Estimated by a model fitted to DFT

Formula	Space group	Case	Method	Remark	Result
m-HfO2	-	(Li_Hf–Sc_Hf) defect complex	surrogate HSE06	shallow levels aren't counted	transition level above valence band (+1/0) 0.58 eV
rutile GeO2	P42/mnm	Zn on Ge's site next to interstitial Na	surrogate HSE06	shallow levels aren't counted	transition level above valence band (+1/0) 0.46 eV
β-Si3N4	P63/m	B on Si's site next to a vacancy of Si	surrogate HSE06	-	binding energy (positive if they attract) (Fermi level at the valence band's top) 1.69 eV
β-Ga2O3	C2/m, monoclinic	(Nb_Ga–O_i) defect complex	ML-estimated HSE06	shallow levels aren't counted	transition level above valence band (0/-1) 3.65 eV
C	Fd-3m, cubic	(Mg_C–Mn_i) defect complex	ML-estimated HSE06	-	binding energy (positive if they attract) (between neutral defects) 6.69 eV
3C-SiC	F-43m, cubic	Au hopping between interstitial positions, q=-1	surrogate HSE06	-	migration barrier 1.88 eV
zinc-blende ZnS	F-43m, cubic	Ru hopping between interstitial positions, q=+4	surrogate r2SCAN	-	migration barrier 1.67 eV
ZrSiO4	I41/amd, tetragonal	(In_Zr–P_Si) defect complex	estimated HSE06	-	binding energy (positive if they attract) (Fermi level at the valence band's top) -0.02 eV
Al2O3	R-3c	C migration by the interstitial mechanism, corundum, charge +2	ML-predicted r2SCAN	-	migration barrier 2.56 eV
GaP	-	diffusion of Ga-site B via Ga vacancies, q=-3	estimated r2SCAN	-	migration barrier 2.34 eV
AlN	-	diffusion of N-site I via N vacancies, q=+3	surrogate r2SCAN	-	migration barrier 4.48 eV
GaN	-	(Re_Ga–Be_i) defect complex	estimated HSE06	shallow levels aren't counted	transition level above valence band (+1/0) 2.93 eV
monoclinic ZrO2	P21/c, monoclinic	(Li_Zr–Y_Zr) defect complex	ML-predicted HSE06	-	binding energy (positive if they attract) (Li_Zr(+1) + Y_Zr(-1) → Li_Zr–Y_Zr(0)) 0.97 eV
GaAs	-	(La_Ga–Se_As) defect complex	ML-estimated HSE06	-	binding energy (positive if they attract) (La_Ga(0) + Se_As(+1) → La_Ga–Se_As(+1)) 0.22 eV
h-BN	P63/mmc	Si on N's site next to interstitial Cr	surrogate HSE06	-	binding energy (positive if they attract) (Si_N(0) + Cr_i(+1) → Si_N–Cr_i(+1)) 3.06 eV
ordered ferroelectric HfZrO4	Pc, monoclinic	I hopping between interstitial positions, q=-1	ML-predicted r2SCAN	-	migration barrier 1.09 eV
diamond cubic Si	Fd-3m	interstitial Mn next to interstitial Ni	surrogate HSE06	-	binding energy (positive if they attract) (Mn_i(0) + Ni_i(0) → Mn_i–Ni_i(0)) 0.34 eV
CuAu-I ordered InGaAs2	-	(Si_Ga–Y_In) defect complex, modeled as an ordered alloy	estimated HSE06	-	binding energy (positive if they attract) (between neutral defects) 0.01 eV
ZnTe	-	W hopping between interstitial positions, q=+2	surrogate r2SCAN	-	migration barrier 1.12 eV
2H-MoS2	-	(N_S–Si_S) defect complex	estimated HSE06	-	binding energy (positive if they attract) (N_S(-1) + Si_S(0) → N_S–Si_S(-1)) 0.75 eV
hexagonal La2O3	P-3m1, trigonal	(Ti_La–V_La) defect complex	ML-HSE06	-	binding energy (positive if they attract) (between neutral defects) 3.51 eV
α-quartz SiO2	P3221	interstitial H next to interstitial Na	ML-estimated HSE06	-	binding energy (positive if they attract) (Fermi level at the valence band's top) -1.13 eV
rutile TiO2	P42/mnm, tetragonal	(Ta_Ti–Mn_i) defect complex	ML-HSE06	-	binding energy (positive if they attract) (Ta_Ti(+1) + Mn_i(0) → Ta_Ti–Mn_i(+1)) 0.08 eV
wurtzite BeO	P63mc, hexagonal	P hopping between interstitial positions, q=+3	surrogate r2SCAN	-	migration barrier 2.28 eV
hafnon (HfSiO4)	-	(Y_Hf–V_Hf) defect complex	ML-HSE06	-	binding energy (positive if they attract) (between neutral defects) 1.05 eV
Si2N2O	Cmc21, orthorhombic	(V_Si–Na_i) defect complex	estimated HSE06	-	binding energy (positive if they attract) (v_Si(-1) + Na_i(+1) → v_Si–Na_i(0)) 2.63 eV